LiGaTeO (No. 4) was studied in ML-HSE06+D3, where its predicted band-gap energy equals 2.92 eV.
Within ML-r²SCAN+rVV10, Lu(HSeO₃)(SeO₃)·2H₂O (No. 19) is found to have a predicted band-gap energy of 5.10 eV.
Within ML-HSE, Ag₃Co(CO₃)(PO₄) (No. 4) is found to have a predicted band-gap energy of 2.81 eV.
Within ML-r²SCAN+U, Ca₄Ni₃CoSi₈O₂₄ (No. 3) is found to have an effective mass (holes) of 22.1 mₑ.
Within ML-r²SCAN, Sr₄Zn₃In (No. 25) is found to have a shear modulus G of 12.7 GPa.
Within ML-BEEF-vdW, on RPBE's structures, the (001) surface of Nb12In3Sb (Pmmm) is found to have an E_ads(O) from BEEF-vdW of -2.42 eV.
Ni7Ir16O48 (P-1) was studied in ML-r²SCAN+U, where its predicted band-gap energy equals 0.00 eV.
A dilute solid solution of tin in Ru (No. 194) was studied in ML-r²SCAN, where its dissolution energy from the elemental solute equals 0.83 eV.